Machine-learning estimates for materials that may not exist:

ML-r²SCAN+U predicts that Li2MnO2 [#164] has a Debye characteristic temperature from the first moment of the phonon spectrum of 714 K.
ML-r²SCAN predicts that Mg3Zr2B4S3 [#123] has a Debye characteristic temperature from the first moment of the phonon spectrum of 666 K.